Ba2VO3 (barium vanadium oxide) (space group P-3m1) by ML-DFT (r2SCAN) => Curie Weiss temperature -317 K
CrHf3Ge2S2 (space group P3m1) by ML-DFT (r2SCAN) => interband ε2 (0.5 eV) 40.3
CaLaCuCoO5 (space group P-1) by ML-r²SCAN+U => longitudinal sound speed 6.04 km/s
Y6GeI2Se3 (space group C2/m) by ML-DFT (r2SCAN) => elastic constant (C33) 96 GPa